# Machine-learning estimates for materials that may not exist

When Ce2EuSi2Ge2S12 [P-1] is calculated with ML-r2SCAN meta-GGA, the hole effective mass is 43 m₀. We ran ML-HSE06 hybrid DFT on amorphous Al55Si39La6 oxynitride with 40% N (remark: a learned potential made the glass) and found that its estimated band gap (tail states included) is 4.2 eV. We ran ML-r2SCAN meta-GGA on the (011) surface of PbZrO3 [Pbam] (from the bulk band edges) and found that its ionization energy is 6.1 eV. When MoRh3 on 3C-SiC(001) is calculated with ML-r2SCAN meta-GGA, the interfacial energy γ is 1.3 J/m^2. When Ca-In-Sn-O glass (cation ratio Ca:In:Sn = 64:24:12) is calculated with ML-r2SCAN meta-GGA (remark: a learned potential made the glass), the dielectric constant κ (static) is 14. We ran ML-r²SCAN+U on Ti2Ba2F11 [P-6m2, hexagonal] and found that its hole effective mass is 24 m₀. When a nickel atom occupying a magnesium lattice site in Mg2Ge3O8 [C2/m, monoclinic] is calculated with ML-r²SCAN with HSE06 band edges (remark: further charges may be stable), the (+1/0) defect level above the top of the valence band is 1.4 eV. When bcc Cs is calculated with ML-r²SCAN, from the Fermi surface, the average Drude plasma frequency is 3.4 eV. When Te-Ge-In-As glass (22 at.% Ge, 11 at.% In and 5 at.% As, balance Te) is calculated with ML-r²SCAN with HSE06's shift (remark: a learned potential made the glass; this method failed a lab check), the estimated Tauc band gap is 0.6 eV. When Po2Mo4Se7O7 [C2/c, monoclinic] is calculated with ML-r²SCAN+rVV10, the estimated bandgap is 0.4 eV. We ran ML-HSE06 + spin-orbit coupling on the Al0.75Ga0.25As0.875Sb0.125/Al0.125Ga0.875As0.625P0.375 heterojunction on a (001) GaAs substrate (remark: this method failed a lab check) and found that its valence-band edge of Al0.75Ga0.25As0.875Sb0.125 above that of Al0.125Ga0.875As0.625P0.375 is 0.0 eV. When ZnCd4Te5 [I-4, tetragonal] is calculated with ML-r2SCAN meta-GGA, the bulk elastic modulus is 42 GPa. When P-Ge-Sb-As glass (26 at.% Ge, 14 at.% Sb and 12 at.% As, balance P) is calculated with ML-r2SCAN meta-GGA (remark: a learned potential made the glass), the dielectric constant κ (static) is 20. When the Ba–O antisite pair in Ag2RhBa5O [Cmc21, orthorhombic] (charge: 0) is calculated with ML-r²SCAN+U, the ΔE for site exchange of a nearby atom pair is 4.3 eV. When Ga4Co5Te2 [R-3m, rhombohedral] is calculated with ML-r²SCAN+rVV10, the mean linear CTE at 300 K is 14 ppm/°C. We ran ML-r2SCAN meta-GGA on the (001) surface plane of Pd4La2Ge3Si [P-4m2, tetragonal] and found that its E_vac − E_F is 3.5 eV. We ran ML-HSE06 hybrid DFT on a carbon vacancy defect in C10H4S4 [C2221, orthorhombic] (remark: further charges may be stable) and found that its acceptor ionization energy (0/-1) is 2.8 eV. When CrFe2NiO6 [R3, rhombohedral] is calculated with ML-r2SCAN meta-GGA, the E_form is -1.7 eV atom⁻¹. When MoZn6 [Fm-3m] is calculated with ML-r2SCAN meta-GGA (remark: without LO-TO splitting), the maximum zone-center phonon frequency (no LO-TO splitting) is 273 cm^-1. When PdNi2GaBr [P4/mmm, tetragonal] is calculated with ML-HSE06 hybrid DFT, the estimated bandgap is 0.0 eV. We ran ML-r2SCAN meta-GGA on Hf35.4O52.3N12.3 glass (remark: a learned potential made the glass) and found that its dielectric constant κ (static) is 22. When the (101) surface plane of SrS [Pnma, orthorhombic] (from the bulk band edges) is calculated with ML-HSE06 hybrid DFT, the ionization energy is 4.9 eV. When Ga2AsP(110) contacted by Rh2Sn is calculated with ML-r²SCAN with HSE06 band edges (remark: this method failed a lab check), the electron barrier height is 1.1 eV. We ran ML-r2SCAN meta-GGA on AlGaSb2(001) contacted by Ba and found that its interfacial energy γ is -2.5 J/m^2. We ran ML-r²SCAN+rVV10 with HSE06 band edges on PbO(100) on Na2PtO2(011) and found that its valence-band edge of PbO above that of Na2PtO2 is -1.6 eV. When Pb(111) on LaGaO3(010) (orthorhombic perovskite structure) is calculated with ML-r²SCAN+rVV10 with HSE06 band edges, the electron barrier height is 2.5 eV. We ran ML-HSE06 hybrid DFT on Au31CuS16 [R-3m, rhombohedral] and found that its high-frequency relative permittivity is 6.8. We ran ML-r²SCAN+U+rVV10 on Mg2NiF6 [Pbca] and found that its E_form is -3.3 eV atom⁻¹. We ran ML-HSE06 hybrid DFT on Pb3V2O8 [P213] and found that its E_form is -1.9 eV atom⁻¹. We ran ML-r²SCAN+rVV10 on C10H11BrO [P21, monoclinic] and found that its shear modulus of elasticity is 5 GPa. When TaGd2O5 [P21/c, monoclinic] is calculated with ML-r2SCAN meta-GGA, the E_form is -3.5 eV atom⁻¹. We ran ML-r²SCAN+rVV10 with HSE06 band edges on Tl(0001) on Nb2O5(110) (B-type pentoxide structure) and found that its electron barrier height is 0.9 eV.